Estimated by a model fitted to DFT

Formula & Method & Remark & Work of separation [J/m²] \\
\hline
Pnma Ru2Si(001)/Pm-3m BaZrO3(100) stack & estimated r²SCAN+rVV10 & this method failed a lab check: work of separation & 1.54 \\
P6222 NbSi2(0001)/P3121 AlPO4(0001) stack & estimated r²SCAN+rVV10 & this method failed a lab check: work of separation & 1.72 \\
Pm-3n V3Si(100) on F-43m BeTe(110) & estimated r²SCAN+rVV10 & this method failed a lab check: work of separation & 1.58 \\
I4/mcm Ta2B(101)/Fm-3m Pd(110) stack & estimated r²SCAN+rVV10 & - & 6.15 \\